tetragonal LaCuSr$_2$ (I4/mmm); ML-r²SCAN; bulk modulus B 21.3 GPa
NbP(001) (I4$_1$md) on As$_2$Te$_3$(001) (C2/m); ML-r2SCAN+rVV10 with HSE06 band edges (remark: this method failed a lab check); n-SBH 0.18 eV
orthorhombic Cs$_4$AsO$_3$ (Cmmm); ML-r2SCAN+rVV10; predicted band gap E$_g$ 0.00 eV
amorphous Si53Y24Al23 oxynitride with 29% N; ML-r²SCAN (remark: a learned potential made the glass); formation energy -2.59 eV atom⁻¹
monolayer α-In2Se3 (tetrahedral In down) on Au(111); ML-r2SCAN+rVV10; ideal work of separation (unrelaxed) 0.51 J/m2
cubic Fr$_3$CrF$_6$ (Fm-3m); ML-r2SCAN+U; ΔH$_f$ -3.06 eV atom⁻¹
two-layer SbAsO$_3$ slab; ML-r2SCAN+rVV10 (remark: this method failed a lab check); interlayer separation energy 0.358 J/m2
monoclinic N$_6$H$_6$Li$_2$O$_6$ (C2/m); ML-HSE; optical permittivity ε$_{opt}$ 2.68
tetragonal Y$_3$InS (I4/mmm); ML-r²SCAN; predicted band gap E$_g$ 0.00 eV
GaAs(110) (F-43m)/Cu(110) (Fm-3m), fit 2; ML-r2SCAN+rVV10 (remark: this method failed a lab check); work of interfacial separation 1.91 J/m2
zircon-type ZrSiO$_4$(100)/Ce(111) interface; ML-r2SCAN+rVV10 (remark: this method failed a lab check); work of separation (WoS) 1.43 J/m2
amorphous (TiO$_2$)$_{0.746}$(BaO)$_{0.166}$(Bi$_2$O$_3$)$_{0.036}$(SiO$_2$)$_{0.052}$; ML-r2SCAN+rVV10 (remark: a learned potential made the glass); formation energy -3.23 eV atom⁻¹